## Ta$_7$Ni$_6$(0001) (No. 166)
ML-r²SCAN results
H adsorption energy (r2SCAN): -1.03 eV

## CrNbB$_4$(001) (No. 51)
an ML model of the study of adsorption in HSE06+D4 (starting from r2SCAN's structures) results
adsorption energy of fluorine from HSE06 with the D4 dispersion correction: -1.20 eV

## ZnThO3 (Pnma), (201) surface
an ML model of the study of adsorption in HSE06 (starting from r2SCAN's structures) results
H adsorption energy (HSE06): 0.43 eV

## V$_2$Ru$_3$Ga(102) (No. 123)
ML-RPBE results
H adsorption energy (RPBE): -0.70 eV

## AsSr(O2)2 (P21), (001) surface
an ML model of the study of adsorption in HSE06 (starting from r2SCAN's structures) results
F adsorption energy (HSE06): 1.50 eV

## Cu8Ru (I4/mmm), (301) surface
ML-RPBE results
CO adsorption energy (RPBE): -1.68 eV

## MgPdS (P-62m), (11-21) surface
ML-r²SCAN results
*CO adsorption energy ΔE from r2SCAN: -1.28 eV

## PdCdAs(001) (No. 139)
ML-RPBE results
OH adsorption energy (RPBE): 0.38 eV